Output of a DFT surrogate.

[ML-r2SCAN meta-GGA] IrSn5 [No. 182]: plasma energy ħω_p = 4.22 eV
[ML-r2SCAN meta-GGA] Mg2Hg [No. 62]: plasma energy ħω_p = 6.14 eV
[ML-r2SCAN+rVV10 with HSE06 band edges] GaTe monolayer supported on TaSe2 (remark: this method failed a lab check): φ_Bn = 1.66 eV
[ML-HSE06 hybrid DFT] In6WO12 [No. 148], vanadium on the indium site (remark: further charges may be stable): (0/+) level relative to the valence band maximum = 2.79 eV
[ML-r2SCAN meta-GGA] KCe2As3 [No. 164]: ε_elec from r2SCAN = 12.6
[ML-r2SCAN meta-GGA] YAu contact on BAs(110): areal energy density of the interface = -0.26 J m⁻²
[ML-r2SCAN+rVV10] Hf5Se8 [F-43m]: bulk modulus K = 64 GPa
[ML-HSE06 hybrid DFT] Al2CuGaO3S [P4/nmm], F on O's site (remark: further charges may be stable): (0/+) level relative to the valence band maximum = 1.96 eV